# Learned estimates of DFT results for known or invented materials

Crystal  Symmetry  Case  Functional  Remark  Result
Ho3Ti3C2N4  C2  -  ML-DFT (r2SCAN)  -  shear modulus 157 GPa
thallium(III) oxychloride  Pnma  -  ML-DFT (r2SCAN)  -  energy of formation -0.86 eV per atom
Zr3ThN  Cmcm  (132) surface  ML-DFT (r2SCAN)  -  surface energy 1.58 J/m²
SrLa2Cu12Ag24  I4/mmm  -  ML-DFT (r2SCAN)  -  energy of formation -0.04 eV per atom
Sr2CaAu4Bi3  P-4m2  -  ML-DFT (r2SCAN)  -  plasma frequency 2.86 eV
Au2CuAl  Fm-3m  -  ML-DFT (r2SCAN)  -  shear modulus 25.8 GPa
Al-Zr-Ti-O glass (cation ratio Al:Zr:Ti = 63:26:11)  -  -  ML-r2SCAN+rVV10  a learned potential made the glass  formation energy -3.36 eV/atom
Lu4V3Si4Ni (10-10) surface  P-6m2  -  an ML model of the study of adsorption in HSE06+D4 (starting from r2SCAN's structures)  -  adsorption energy of O by HSE06+D4 -3.18 eV
Sr5OPo4  I4  -  ML-r2SCAN and r2SCAN+rVV10  -  static permittivity 13.6
arsenic-antimony-tellurium-selenium glass (15 at.% As, 3 at.% Sb, 19 at.% Te and 63 at.% Se)  -  -  ML-hybrid DFT (HSE06)  a learned potential made the glass  estimated gap without tail states 1.70 eV
CaP4O7  Pmn21  -  ML-DFT (r2SCAN)  -  bulk modulus 24.8 GPa
tetragonal Ta2Ni(110)/tetragonal Ba4As2O(001)  -  -  ML-r2SCAN+rVV10  this method failed a lab check  work of separation 1.83 J/m²